Machine-learning estimates, not calculations

surrogate r2SCAN+rVV10 predicts that KYS₂ (0001) [R-3m] covered by titanium aluminide (110) [P4/mmm] (remark: this method failed a lab check: work of separation) has an interface separation energy of 0.27 J m-2.
surrogate r2SCAN+rVV10 gives aluminum (100) [Fm-3m] covered by PdHg (101) [P4/mmm] an interface separation energy of 2.53 J m-2.
surrogate r2SCAN+rVV10 predicts that palladium (001) in contact with N-terminated ditantalum nitride (0001) (ε-Fe2N structure) (remark: this method has passed no lab check, and failed one on pairs that react) has a work of interfacial separation per unit area of 2.66 J m-2.
surrogate r2SCAN+rVV10 gives zirconium tritelluride (10-1) [P2₁/m] covered by molybdenum diboride (10-14) [R-3m] an interface separation energy of 1.37 J m-2.